ML-r2SCAN with HSE06 band edges predicts that Si(100) with a RuSb overlayer (remark: this method failed a lab check) has an n-type Schottky barrier height of 0.54 eV.
ML-r2SCAN with HSE06 band edges gives GaN(10-10) with a NiAs overlayer (remark: this method failed a lab check) an n-type Schottky barrier height of 1.11 eV.
ML-r2SCAN with HSE06 band edges predicts that 4H-SiC(0001) with a NiGe overlayer (remark: this method failed a lab check) has an n-type Schottky barrier height of 1.45 eV.
ML-r2SCAN with HSE06 band edges gives 4H-SiC(000-1) with a Ni3B overlayer (remark: this method failed a lab check) an n-type Schottky barrier height of 1.25 eV.
ML-r2SCAN with HSE06 band edges predicts that InAlAs2(001) with a HfW2 overlayer (remark: this method failed a lab check) has an n-type Schottky barrier height of 0.52 eV.
ML-r2SCAN with HSE06 band edges predicts that 4H-SiC(0001) with an Y overlayer (remark: this method failed a lab check) has an n-type Schottky barrier height of 1.11 eV.
ML-r2SCAN with HSE06 band edges gives ZnO(0001) with a LaC2 overlayer (remark: this method failed a lab check) an n-type Schottky barrier height of -0.36 eV.
ML-r2SCAN with HSE06 band edges predicts that ScSb on c-BN(110) (remark: this method failed a lab check) has an n-type Schottky barrier height of 2.76 eV.
ML-r2SCAN with HSE06 band edges predicts that SiGe(100) with a Sc2Sb overlayer (remark: this method failed a lab check) has an n-type Schottky barrier height of 0.32 eV.
ML-r2SCAN with HSE06 band edges predicts that ZrB2 on GaN(10-10) (remark: this method failed a lab check) has an n-type Schottky barrier height of 0.86 eV.
ML-r2SCAN with HSE06 band edges predicts that AlN(000-1) with a ScSn2 overlayer (remark: this method failed a lab check) has an n-type Schottky barrier height of 1.99 eV.
ML-r2SCAN with HSE06 band edges predicts that Ge(111) with a CaSi overlayer (remark: this method failed a lab check) has an n-type Schottky barrier height of 0.57 eV.
ML-r2SCAN with HSE06 band edges predicts that CdS(10-10) with a Zr2Si overlayer (remark: this method failed a lab check) has an n-type Schottky barrier height of 0.04 eV.
ML-r2SCAN with HSE06 band edges predicts that SiGe(110) with a Be overlayer (remark: this method failed a lab check) has an n-type Schottky barrier height of 0.52 eV.
ML-r2SCAN with HSE06 band edges gives N-terminated diamond(110) with a Pt overlayer (remark: this method failed a lab check) an n-type Schottky barrier height of 2.39 eV.
ML-r2SCAN with HSE06 band edges predicts that InGaAs2(001) with a Pt2Ga3 overlayer (remark: this method failed a lab check) has an n-type Schottky barrier height of 0.03 eV.
ML-r2SCAN with HSE06 band edges gives CoSn2 on SiGe(110) (remark: this method failed a lab check) an n-type Schottky barrier height of 0.76 eV.
ML-r2SCAN with HSE06 band edges gives Mg3La on Si(001), with segregated F (remark: this method failed a lab check) an n-type Schottky barrier height of 0.23 eV.
ML-r2SCAN with HSE06 band edges predicts that β-Ga2O3(001) with an Ir2Si overlayer (remark: this method failed a lab check) has an n-type Schottky barrier height of 0.51 eV.
ML-r2SCAN with HSE06 band edges predicts that AlN(0001) with a Mo3Si overlayer (remark: this method failed a lab check) has an n-type Schottky barrier height of 2.43 eV.
ML-r2SCAN with HSE06 band edges predicts that diamond(100) with a VPd2 overlayer (remark: this method failed a lab check) has an n-type Schottky barrier height of 4.02 eV.
ML-r2SCAN with HSE06 band edges predicts that ZnTe(001) with a CuZn overlayer (remark: this method failed a lab check) has an n-type Schottky barrier height of 1.16 eV.
ML-r2SCAN with HSE06 band edges gives H-terminated diamond(111) with a MoRh3 overlayer (remark: this method failed a lab check) an n-type Schottky barrier height of 4.53 eV.
ML-r2SCAN with HSE06 band edges gives In2AsP(001) with a MgB2 overlayer (remark: this method failed a lab check) an n-type Schottky barrier height of -0.26 eV.
ML-r2SCAN with HSE06 band edges gives Ge(100) with a PtGe overlayer (remark: this method failed a lab check) an n-type Schottky barrier height of 0.71 eV.
ML-r2SCAN with HSE06 band edges gives GaN(000-1) with a WIr3 overlayer (remark: this method failed a lab check) an n-type Schottky barrier height of 1.39 eV.
ML-r2SCAN with HSE06 band edges predicts that Si(111) with a NbAl3 overlayer (remark: this method failed a lab check) has an n-type Schottky barrier height of 0.50 eV.
ML-r2SCAN with HSE06 band edges gives InGaP2(001) with a RuSb overlayer (remark: this method failed a lab check) an n-type Schottky barrier height of 0.94 eV.
ML-r2SCAN with HSE06 band edges gives AlGaN2(10-10) with a Rh2Si overlayer (remark: this method failed a lab check) an n-type Schottky barrier height of 1.99 eV.
ML-r2SCAN with HSE06 band edges predicts that diamond(111) with a HfN overlayer (remark: this method failed a lab check) has an n-type Schottky barrier height of 4.41 eV.
ML-r2SCAN with HSE06 band edges gives InAlP2(001) with a CrPt3 overlayer (remark: this method failed a lab check) an n-type Schottky barrier height of 1.13 eV.
ML-r2SCAN with HSE06 band edges predicts that AlN(10-10) with a Pt2Si overlayer (remark: this method failed a lab check) has an n-type Schottky barrier height of 2.56 eV.